Q: What does ML-r2SCAN with spin–orbit coupling give for AsInGeO5 [C2/c, no. 15]?
A: The valence-band spin splitting Δv is 0.00 meV.

Q: What does ML-r2SCAN meta-GGA give for NdHgS2 [P2_1/c, no. 14]?
A: The energy separation between the two lowest conduction bands is 0.07 eV.